Estimates, from a fitted model

For each compound: ML-estimated energy gap [eV]; ML-estimated volume per atom [Å³]; ML-estimated polycrystalline shear modulus [gigapascals]; ML-estimated thermal conductivity [W/(m K)]; ML-estimated Debye temperature [K]
Mg4Al2CdW6O20, 1.74 10.9 80 4.30 480
BaAg₂SiS₄, 2.40 23 19 0.54 223
KNiBr₃, 2.61 28 9 1.01 159
K0.08Li1.92TeWO6, 4.05 12.6 30 1.43 326
Cs₃InS₃, 3.33 36 7.9 0.62 144
In0.95Ga1.05CdTe4, 1.50 33 16 1.31 177
CsBr₀.₃Cl₀.₇, 7.49 37 9 0.72 162
CaGe₁.₈Sn₀.₂O₅, 4.80 12.0 55 3.69 487
Tl₄PtI₆ (P4/mnc), 1.54 36 7.5 0.318 98.1
Ca₃Cu₃As₃.₈₈P₀.₁₂O₁₆ (P2₁/c), 2.88 12.8 38 2.92 422
Ga₃Cu₃AgAs₂S₅, 1.69 19.5 33 1.29 297
C₀.₉₇Si₀.₀₃, 4.77 6.2 430 758 1916
Cd₀.₂₄Hg₀.₇₆Se, 0.45 28 15 0.97 155
NiZr₂(SN)₂, 1.13 14.8 61 5.1 382
CaSm₂PdO₅, 2.35 13.4 67 2.22 400
Zn0.2H1.8, 8.08 11.1 4.2 2.25 235
Cs₀.₈₅K₀.₁₅H, 4.17 31 6.8 1.18 147
CsAlS2, 4.70 30 10 1.49 187
NaCa2Ta3O10, 4.10 13.0 73 1.77 444
Na₁.₉Ag₀.₁ZnSn₂S₆, 2.74 25 11 1.21 215
MnHgSn₂P₄, 0.47 22 31 3.09 252
Mg2Gd3Sb3O14, 4.66 12.2 90 2.51 485
Rb3CrGe6N6, 1.50 18.3 33 3.13 311
KFeI₃, 2.49 36 6.9 0.70 123